Machine-learning estimates, not calculations

We ran estimated DFT-HSE06 on the Cu_Ga-C_i complex in zinc-blende GaP in F-43m and found that its binding energy of the complex (positive = bound) for Fermi level in the middle of the gap is 0.97 eV.